a TaB contact to β-Ga2O3 (-201) was studied in ML-r2SCAN, where its interface energy equals 0.48 J/m². the Cu (111)/SrMoO4 (001) interface was studied in ML-r2SCAN+rVV10 with HSE06 band edges, where its electron barrier equals 0.94 eV. The (201) surface of Sc2Nb6CdSn2C2 (space group P4/mbm) was studied in ML-r2SCAN, where its work function equals 3.84 eV. Within ML-r2SCAN with HSE06 band edges, a vacancy on the O sublattice in hexagonal YMgO2 (space group P63/mmc) (remark: further charges may be stable) is found to have a transition level above valence band (+1/0) of 0.51 eV. Within ML-HSE06 on a learned potential's paths, O vacancy migration in monoclinic Cu4Ge3CO12 (space group C2/c) (ion charge: -2, path: the easiest) is found to have a migration barrier of 0.80 eV. Within an ML model of a dielectric-dependent hybrid + spin-orbit coupling, the interface of PbTiO3 with BiScO3 on KTaO3(001) (remark: this method failed a lab check) is found to have an electron barrier from the first layer into the second of 0.99 eV. Within ML-r2SCAN+rVV10, amorphous Hf49Si32B12P7 oxide (remark: a learned potential made the glass) is found to have a density of 5.57 g/cm³. non-crystalline germanium-tellurium-selenium-sulfur (9 at.% Ge, 62 at.% Te, 9 at.% Se and 20 at.% S) was studied in an ML model of a learned potential, where its density equals 4.92 g/cm³. Within ML-HSE06, the (112) tetragonal Zn3SrF8 surface (space group I4/mmm) (from the bulk band edges) is found to have an ionization potential of 9.77 eV. A dilute Ba impurity in face-centered cubic Au was studied in ML-r2SCAN, where its heat of solution from its element equals -0.27 eV. Within ML-HSE06, a Ho-for-Li substitution in orthorhombic Li2ZrCdGeO6 (space group Pmn21) (remark: further charges may be stable; 4f levels left out) is found to have a transition level above valence band (+1/0) of 4.12 eV. Within ML-HSE06 + spin-orbit coupling, In0.5625Al0.4375Sb/In0.75Al0.25Sb on GaSb(001) (remark: this method failed a lab check) is found to have an electron barrier from the first layer into the second of -0.19 eV.